Fd-3m ZrMo2(110) on I-42m Ag2ZnSnS4(001), fit 2 by ML-r2SCAN+rVV10 (remark: this method failed a lab check) → work of separation 3.3 J m⁻²
YCu$_5$/GaN(0001) interface by ML-r2SCAN with HSE06 band edges (remark: this method failed a lab check) → n-type Schottky barrier height 1.2 eV
R$\bar{3}$m RbTbS$_2$(10$\bar{1}$1) on top of Fd$\bar{3}$m Ge(110), coincidence cell 2 by ML-r2SCAN+rVV10 with HSE06 band edges (remark: 4f levels left out) → E$_v$(film) - E$_v$(substrate) -2.2 eV
Cu$_2$Se$_3$Ti in C2/m, Nb replacing Ti ($\mathrm{Nb_{Ti}}$) by ML-r2SCAN with HSE06 band edges (remark: further charges may be stable) → (0/-1) thermodynamic transition level above the valence band edge 0.9 eV
B$_2$BaF$_2$O$_6$Zn$_3$ in P$\bar{3}$, neutral B vacancy ($\mathrm{V_{B}}$), B-rich by ML-r2SCAN → defect formation enthalpy ΔH$_f$ 9.8 eV
Cu$_2$Sr$_4$Zn$_3$ in Pbcm by ML-r2SCAN → bare plasma frequency ω$_{pl}$ 2.8 eV
Bi$_2$NiO$_8$Pb in Cmmm by ML-r2SCAN → modulus of rigidity 62 GPa
Ca$_5$Ge$_3$/ZnS(001) interface by ML-r2SCAN with HSE06 band edges (remark: this method failed a lab check) → n-type Schottky barrier height 0.8 eV
Ge$_{11}$S$_{14}$(010) slab in Amm2 by ML-r2SCAN → surface energy σ 0.1 J m⁻²
BeN$_2$OZr$_2$(0001) slab in P$\bar{3}$m1 by ML-r2SCAN → vacuum work function 3.9 eV
CaO$_6$Sn$_2$Sr in R$\bar{3}$ by ML-r2SCAN+rVV10 → bulk modulus B 112 GPa
junction between β-Al$_{0.75}$In$_{0.5}$Ga$_{0.75}$O$_3$ and β-Ga$_2$O$_3$, pseudomorphic on β-Al$_{1.25}$In$_{0.25}$Ga$_{0.5}$O$_3$(010) by an ML model of a dielectric-dependent hybrid with spin–orbit coupling (remark: this method failed a lab check) → E$_c$(second layer) - E$_c$(first layer) 0.1 eV
Cu$_4$Sc$_2$Si$_4$Zr in Immm by ML-r2SCAN → bare plasma frequency ω$_{pl}$ 3.1 eV
Cu$_2$FNbO$_4$(201) slab in C2, from the bulk band edges by ML-HSE06 → IP 7.9 eV
O$_2$Zr in Fm$\bar{3}$m, H at an interstitial site ($\mathrm{H_{i}}$), in the growth that favours it most by ML-r2SCAN with HSE06 band edges (remark: further charges may be stable) → defect formation enthalpy with the Fermi energy at midgap 1.3 eV
Ag$_2$Al$_2$SSe$_3$ in C2 by ML-r2SCAN → static ε$_r$ 8
junction between AlAs$_{1-x}$P$_x$ (x = 0.625) and In$_{0.625}$Al$_{0.25}$Ga$_{0.125}$As$_{0.5}$P$_{0.5}$, pseudomorphic on InP(001) by ML-HSE06 with spin–orbit coupling (remark: this method failed a lab check) → E$_v$(first layer) - E$_v$(second layer) -0.2 eV
C$_{18}$Hf$_{36}$SbSi$_{17}$ in P$\bar{6}$m2 by ML-PBEsol → modulus of rigidity 110 GPa
AgGePS in Pca2$_1$, temperature: 300 by ML-r2SCAN → lattice contribution to the thermal conductivity at 300 K (directional average, single isotope per element, r2SCAN + BTE) 1.1 W/mK
Al$_2$Ca$_2$Mg in Immm by ML-r2SCAN → modulus of rigidity 27 GPa
HoTm(113) slab in P4/mmm by ML-r2SCAN → vacuum work function 3.2 eV
β-AlGaO3/β-AlIn0.5Ga0.5O3 on β-Al0.5Ga1.5O3(−201) by an ML model of a dielectric-dependent hybrid with spin–orbit coupling (remark: this method failed a lab check) → E$_v$(first layer) - E$_v$(second layer) -0.5 eV
Ta$_2$AlC/3C-SiC(001) interface by ML-r2SCAN with HSE06 band edges (remark: this method failed a lab check) → n-type Schottky barrier height 0.3 eV
amorphous Bi$_2$O$_3$–GeO$_2$–B$_2$O$_3$ (32.3 mol% Bi$_2$O$_3$, 49.6 mol% GeO$_2$, 18 mol% B$_2$O$_3$) by ML-r2SCAN+rVV10 (remark: a learned potential made the glass) → elastic modulus 50 GPa
V2Ga5 on GaN(0001) by ML-r2SCAN with HSE06 band edges (remark: this method failed a lab check) → n-type Schottky barrier height 1.3 eV
Au$_2$BaS$_4$Sn(102) slab in Amm2, from the bulk band edges by ML-r2SCAN+rVV10 → IP 5.4 eV
Gd$_7$Nb$_8$O$_{32}$Sc in C2 by ML-r2SCAN → m$_h$ 4 m_e
Pt$_6$ScV(110) slab in Fm$\bar{3}$m by ML-r2SCAN → surface energy σ 2.2 J m⁻²
amorphous Si$_{0.5}$Y$_{0.44}$Ti$_{0.06}$O$_{1.43}$N$_{0.23}$ by ML-r2SCAN (remark: a learned potential made the glass) → energy of formation per atom -3.1 eV atom⁻¹
amorphous TiO$_2$–Al$_2$O$_3$–HfO$_2$ (53.6 mol% TiO$_2$, 19 mol% Al$_2$O$_3$, 27.4 mol% HfO$_2$) by ML-r2SCAN (remark: a learned potential made the glass) → total dielectric constant (electronic + ionic) 19
B3 CaSe, Se diffusion via vacancies, ion charge: -2, path: the easiest by ML-r2SCAN on a learned potential's paths → activation barrier for hopping 0.8 eV
amorphous Ge51Mg36Ti13 oxynitride with 9% N by ML-r2SCAN (remark: a learned potential made the glass) → predicted E$_g$ (with band tails) 3.0 eV